Approximate values from a learned model for known or invented materials (not calculations):

## KSmAs₂S₆ (space group P2₁, #4)
ML-r²SCAN results
static relative permittivity: 9.3

## Y4As2O9 (space group P1)
ML-r2SCANh results
static relative permittivity: 10.1

## Cd₃Be₂O₂N₂ (space group R3̄m, #166)
ML-HSE results
static relative permittivity: 14.5

## SnUO₄ (space group P4̄2m, #111)
ML-r2SCANh results
static relative permittivity: 29.8

## Cs₃LiH₂₄S₄O₂₄F₄ (space group R3, #146)
ML-r2SCAN and r2SCAN+rVV10 results
static relative permittivity: 5.26

## Na₂CoGeO₄ (space group Pc, #7)
ML-r2SCAN+U and HSE06 results
static relative permittivity: 5.66

## ZnInAlTe₄ (space group P4bm, #100)
ML-r2SCAN and r2SCAN+rVV10 results
static relative permittivity: 10.4

## Al₄SiSb₂Te (space group Aem2, #39)
ML-r2SCAN and r2SCAN+rVV10 results
static relative permittivity: 11.5

## Gd3Ga5O12 (space group Ia-3d)
ML-PBE0 results
static relative permittivity: 13.0

## Nd₃SbO₃ (space group C2/m, #12)
ML-r²SCAN results
static relative permittivity: 25.1

## CuIn₃P₂Se₂ (space group P4̄m2, #115)
ML-HSE results
static relative permittivity: 11.9

## CdIn₄NiTe₈ (space group P1̄, #2)
ML-HSEsol results
static relative permittivity: 12.3

## Na₅MgCu₅Sb₄O₁₅ (space group C2/m, #12)
ML-r2SCAN+U results
static relative permittivity: 11.4

## PuSc₂Tl₃Bi₃S₁₁ (space group P3̄m1, #164)
ML-r2SCAN and r2SCAN+rVV10 results
static relative permittivity: 35.6

## La₂Be₃Ni₃Bi₂O₁₇ (space group C2/c, #15)
ML-r²SCAN results
static relative permittivity: 18.3

## Be2GaO2(LuO3) (space group Imma)
ML-r²SCAN results
static relative permittivity: 15.5

## Ca2MgMoO6 (space group R3)
ML-HSE results
static relative permittivity: 20.1

## PrPtSb (space group F4̄3m, #216)
ML-r²SCAN results
static relative permittivity: 21.8

## K2CaV2O7 (space group P-1)
ML-r²SCAN results
static relative permittivity: 8.1

## Be₂GaO₂(BO₃) (space group Imma, #74)
ML-r²SCAN results
static relative permittivity: 9.8

## GeCrTi(PO₄)₃ (space group R3c, #161)
ML-r2SCAN+U and HSE06 results
static relative permittivity: 8.3

## BaSiSn3Ge6O21 (space group P1)
ML-r²SCAN results
static relative permittivity: 8.7

## C₇ZrO₁₆ (space group P1̄, #2)
ML-r²SCAN results
static relative permittivity: 6.24

## K6Ti2O7 (space group P21/c)
ML-r²SCAN results
static relative permittivity: 7.9